Rough figures, taken from calculations and perturbed at random

wurtzite AlN, nearest-neighbor pair of a Sc_Al substitution and substitutional B on the Al sublattice
functional: approximate HSE06
binding energy for E_F pinned at the conduction band's bottom: 0.22 eV

beta-SiC, N on C's site next to interstitial H
functional: approximate HSE06
binding energy of the pair in charge state 0: 0.83 eV

ferroelectric orthorhombic HfO2, 1NN complex of the Zr_Hf substitutional defect with Ti on the Hf sublattice
functional: approximate HSE06
remark: the host may rearrange around Ti_Hf(+2)
energy gain upon Ti_Hf(+2) + Zr_Hf(0) → Ti_Hf–Zr_Hf(+2): 0.27 eV

monoclinic ZrO2 (space group P21/c), one Ga atom in place of a host Zr atom paired with Ti on the Zr sublattice at nearest-neighbour distance
functional: approximate HSE06
energy gain upon Ga_Zr(-1) + Ti_Zr(0) → Ga_Zr–Ti_Zr(-1): 0.26 eV

wurtzite GaN, Mg on Ga's site next to interstitial Be
functional: approximate HSE06
binding energy (positive if they attract) (Fermi level at the conduction band's bottom): 1.62 eV

diamond cubic Si (space group Fd-3m), nearest-neighbour pair of substitutional As on the Si site and an interstitial N atom
functional: approximate HSE06
binding energy (positive if they attract) (Fermi level at the valence band's top): -0.52 eV

Hf0.5Zr0.5O2 in hafnia's polar orthorhombic form, with Hf and Zr in alternate (001) planes, nearest-neighbour pair of W substituting for Hf and the Sr_Hf substitutional defect
functional: approximate HSE06
neutral-state association energy: 4.57 eV